ML estimates for materials that may not exist (not simulated directly)

ML-DFT (r2SCAN) run on Na₂BAlO₄ in I4̄ finished: static dielectric constant = 7
ML-r2SCANh run on Li₃Nb₃OS₂F₁₂ in Cc finished: static dielectric constant = 6.2